Estimated by a model fitted to DFT

formula & space group & system & method & result \\
\hline
SiC & F-43m & +3 state of Fe on the C site paired with a C vacancy, 3C & ML-estimated r2SCAN & migration barrier 6.16 eV \\
garnet Y3Al5O12 & - & Ta_i with charge +2 & estimated r2SCAN & long-range migration barrier 1.36 eV \\
BAs & F-43m & interstitial Pt atoms in charge state +1, zinc-blende & ML-estimated r2SCAN & energy barrier for diffusion (excluding formation) 1.27 eV \\
polar orthorhombic HfO2 & - & Ni interstitial, q = +3 & surrogate HSE06 & diffusion barrier 2.81 eV \\
ZrO2 & P21/c & interstitial rhenium diffusion, monoclinic, charge 0 & ML-r2SCAN & migration barrier 2.63 eV \\
GaP & - & Co_i^0, zinc-blende & estimated r2SCAN & migration barrier 0.39 eV \\
ZnO & P63mc & vacancy-mediated tellurium diffusion, wurtzite, on O's site, paired with a vacancy of O, charge +2 & ML-predicted r2SCAN & kinetic barrier to long-range diffusion 2.14 eV \\
Y2O3 & Ia-3 & migration of interstitial F, bixbyite, charge +1 & ML-predicted HSE06 & migration energy 2.54 eV \\
LaAlO3 & R-3c & Ge migration by the interstitial mechanism, rhombohedral, charge -2 & estimated r2SCAN & energy barrier for diffusion (excluding formation) 1.23 eV \\
zinc-blende ZnTe & - & Co interstitial carrying total charge +2 & surrogate r2SCAN & migration enthalpy 0.45 eV \\
MgO & Fm-3m & Fe_Mg–V_Mg pair [-1], rock-salt & ML-predicted r2SCAN & migration enthalpy 2.15 eV \\
β-Ga2O3 & - & interstitial Pd carrying total charge +3 & surrogate HSE06 & energy barrier for diffusion (excluding formation) 0.95 eV \\
SnO & P4/nmm & Si on interstitial sites carrying total charge -2, tetragonal & ML-predicted r2SCAN & migration energy 0.95 eV \\
HfSiO4 & - & Ru interstitial in the 0 charge state, zircon-type & ML-r2SCAN & rate-limiting migration barrier 1.1 eV \\
rutile SnO2 & - & H_int, q = -1 & surrogate r2SCAN & migration barrier 0.72 eV \\
BN & F-43m & lutetium migration by the vacancy mechanism, zinc-blende, on B's site, paired with a vacancy of B, charge -3 & surrogate HSE06 & kinetic barrier to long-range diffusion 3.82 eV \\